Machine-learning estimates, not calculations

monoclinic HfO2 in P21/c, nearest-neighbour configuration of a single Hf atom replacing O and W substituting for Hf; ML-estimated HSE06; charge-conserving binding energy for Hf_O(0) + W_Hf(0) → Hf_O–W_Hf(0): 2.19 eV